These calculated values have been blurred a little, so none is exact.

Property: binding energy (positive if they attract) (between neutral defects); system: substitutional niobium on the hafnium site neighboring substitutional lanthanum on the hafnium site (NbHf–LaHf) in monoclinic HfO$_2$; approximate HSE06 value: 2.88 eV.
For a native carbon interstitial neighboring substitutional boron on the carbon site ($\mathrm{C_{i}}$–$\mathrm{B_{C}}$) in 4H-SiC, the binding energy (positive if they attract) (between neutral defects) at the approximate HSE06 level of theory is 2.02 eV.
Turning to substitutional lithium on the gallium site neighboring substitutional carbon on the oxygen site (LiGa–CO) in β-Ga$_2$O$_3$ (C2/m) (remark: C_O–Li_Ga(0) has rearranged away from the named sites), the approximate HSE06 binding energy (positive if they attract) (between neutral defects) amounts to 4.04 eV.
For an indium vacancy defect neighboring substitutional zinc on the gallium site (VIn–ZnGa) in CuAu-I ordered In$_{0.5}$Ga$_{0.5}$As (P$\bar{4}$m2, chemically ordered alloy) (remark: Zn_Ga–v_In(0) can rearrange into a lower defect; the host may rearrange around Zn_Ga–v_In(0); v_In can rearrange into a lower defect), the approximate HSE06 binding energy (positive if they attract) (between neutral defects) is 1.0 eV.
With exchange and correlation described by approximate HSE06, the binding energy (positive if they attract) (between neutral defects) for substitutional zinc on the aluminum site neighboring substitutional nitrogen on the oxygen site (ZnAl–NO) in α-Al$_2$O$_3$ is about 0.8 eV.
